{"compound": "a-Sb12Si9S79", "method": "ML-r²SCAN+D3", "remark": "a learned potential made the glass", "estimated gap without tail states [eV]": 1.94}
{"compound": "amorphous La62Si26Ta12 oxide", "method": "ML-hybrid DFT (HSE06)", "remark": "a learned potential made the glass", "estimated gap with tail states [eV]": 5.33}
{"compound": "amorphous 77.3SiO2–11.7Al2O3–11La2O3 (mol%)", "method": "ML-hybrid DFT (HSE06)", "remark": "a learned potential made the glass", "estimated gap with tail states [eV]": 5.72}
{"compound": "a-Ta0.6Si0.4O1.198N0.734", "method": "ML-DFT (r2SCAN)", "remark": "a learned potential made the glass", "estimated gap with tail states [eV]": 2.38}
{"compound": "a-Ge18Sb14Te68", "method": "ML-hybrid DFT (HSE06)", "remark": "a learned potential made the glass", "estimated gap without tail states [eV]": 1.20}
{"compound": "amorphous 49.5La2O3–41Ga2O3–9.5TiO2 (mol%)", "method": "ML-hybrid DFT (HSE06)", "remark": "a learned potential made the glass", "estimated gap with tail states [eV]": 4.77}
{"compound": "a-Ge0.74Al0.23Ta0.03O1.734N0.111", "method": "ML-DFT (r2SCAN)", "remark": "a learned potential made the glass", "estimated gap with tail states [eV]": 3.27}
{"compound": "amorphous Si63Al37 oxide", "method": "ML-DFT (r2SCAN)", "remark": "a learned potential made the glass", "estimated gap with tail states [eV]": 4.72}
{"compound": "a-Si0.51Mg0.49O1.357N0.102", "method": "ML-hybrid DFT (HSE06)", "remark": "a learned potential made the glass", "estimated gap with tail states [eV]": 4.72}
{"compound": "a-Ge17As19Se64", "method": "ML-r²SCAN+D3", "remark": "a learned potential made the glass", "estimated gap without tail states [eV]": 1.79}
{"compound": "amorphous 88.7Al2O3–11.3MgO (mol%)", "method": "ML-DFT (r2SCAN)", "remark": "a learned potential made the glass", "estimated gap with tail states [eV]": 4.03}
{"compound": "a-Si0.75Ta0.18Al0.07O1.734N0.214", "method": "ML-DFT (r2SCAN)", "remark": "a learned potential made the glass", "estimated gap with tail states [eV]": 2.98}
{"compound": "amorphous Al64As33Sr3 oxynitride with 32% N", "method": "ML-DFT (r2SCAN)", "remark": "a learned potential made the glass", "estimated gap with tail states [eV]": 2.84}
{"compound": "a-As37Ga8Se34Sb21", "method": "ML-r²SCAN+D3", "remark": "a learned potential made the glass", "estimated gap without tail states [eV]": 1.34}
{"compound": "a-Ge21Sb23Se56", "method": "ML-hybrid DFT (HSE06)", "remark": "a learned potential made the glass", "estimated gap without tail states [eV]": 1.88}
{"compound": "amorphous 51.9SiO2–23.5La2O3–24.7SrO (mol%)", "method": "ML-hybrid DFT (HSE06)", "remark": "a learned potential made the glass", "estimated gap with tail states [eV]": 5.48}